Rough figures, taken from calculations and perturbed at random

Calculations on the O vacancy and Ga substituting for Zr side by side in monoclinic ZrO2 in P21/c with approximate HSE06 yield a ε(+2/+1) − E_V of 0.55 eV.
With approximate HSE06, we obtain for a vacancy left by a missing Ga atom and an extra F atom between lattice sites on neighbouring sites in wurtzite GaN in P63mc (remark: v_Ga–F_i can rearrange into a lower defect) a transition level for -1/-2 relative to the VBM of 1.97 eV.
Calculations on the C-on-Si substitution and the F_i defect side by side in α-quartz SiO2 with approximate HSE06 (remark: C_Si–F_i(+1) can rearrange into a lower defect; C_Si–F_i(0) can rearrange into a lower defect; C_Si–F_i can rearrange into a lower defect) yield a ε(+1/0) referenced to the valence band edge of 1.88 eV.
Calculations on S substituting for O immediately neighbouring one N atom in an interstitial position in monoclinic HfO2 in P21/c with approximate HSE06 (remark: S_O–N_i(+1) can rearrange into a lower defect; S_O–N_i(-1) can rearrange into a lower defect; S_O–N_i can rearrange into a lower defect; a level of S_O–N_i may be missing) yield an energy of the +1/-1 transition above the valence band top of 3.37 eV.
With approximate HSE06, we obtain for a C atom occupying an O site paired with N in place of one O atom in monoclinic Ga2O3 a +3/+1 ionization level above the VBM of 1.72 eV.
With approximate HSE06, we obtain for substitutional P on the Si sublattice beside P on the Si site in β-Si3N4 a thermodynamic 0/-2 level above the valence band of 4.05 eV.
With approximate HSE06, we obtain for the O_i defect and substitutional Ta on the Hf site on neighbouring sites in Hf0.5Zr0.5O2 in hafnia's polar orthorhombic form, with Hf and Zr in alternate (001) planes (remark: the host may rearrange around Ta_Hf–O_i(-4); some electrons of Ta_Hf–O_i(-4) may be the host's own; the host may rearrange around Ta_Hf–O_i(-7); Ta_Hf–O_i(-7) may not be converged; some electrons of Ta_Hf–O_i(-7) may be the host's own) a ε(-4/-7) − E_V of 4.97 eV.
Calculations on the Al_In substitutional defect next to the Mg-on-In substitution in bixbyite In2O3 in Ia-3 with approximate HSE06 (remark: the host may rearrange around Al_In–Mg_In(+1)) yield a position of the +1/0 level above the VBM of -0.09 eV.
Calculations on the nearest-neighbour pair of one Al atom in place of a host La atom and the H_i defect in hexagonal La2O3 with approximate HSE06 yield a position of the +1/-1 level above the VBM of 3.89 eV.
With approximate HSE06, we obtain for C at a site normally held by O and C substituting for Al side by side in α-Al2O3 (remark: C_Al–C_O(+5) may not be converged; the host may rearrange around C_Al–C_O(+4); the host may rearrange around C_Al–C_O(+5); a level of C_Al–C_O may be missing) an energy of the +5/+4 transition above the valence band top of 1.89 eV.
With approximate HSE06, we obtain for the N-on-O substitution and N occupying one O site side by side in zircon-type HfSiO4 a transition level for 0/-2 relative to the VBM of 3.13 eV.
With approximate HSE06, we obtain for the Cl-on-C substitution immediately neighbouring the B_C substitutional defect in 4H-SiC a 0/-1 thermodynamic level (from VBM) of 3 eV.